# Learned estimates of DFT results for possibly hypothetical materials

Calculations on the RuAl(110)/Sc-terminated ScB₂(0001) interface with ML-r²SCAN+rVV10 (remark: this method failed a lab check) yield a work of separation (WoS) of 4.05 J m-2.
With ML-r²SCAN+rVV10, we obtain for Ag(001) on B-ended HfB2(0001) (aluminium diboride structure) (remark: this method failed a lab check) a work of separation (WoS) of 2.86 J m-2.
Calculations on the Cu(001)/Ni₂Si(210) interface with ML-r²SCAN+rVV10 (remark: this method failed a lab check) yield a work of separation (WoS) of 3.44 J m-2.
With ML-r²SCAN+rVV10, we obtain for the NiAl(110)/N-terminated Ti₃AlN(001) interface (remark: this method failed a lab check) a work of separation (WoS) of 2.69 J m-2.